Surrogate-model predictions

compound & symmetry & system & functional & migration barrier [eV] \\
\hline
BAs & F-43m & N migration by the interstitial mechanism, zinc-blende, charge +3 & surrogate r2SCAN & 1.44 \\
GeO2 & P3121 & Mn migration by the interstitial mechanism, α-quartz, charge +3 & ML-r2SCAN & 0.36 \\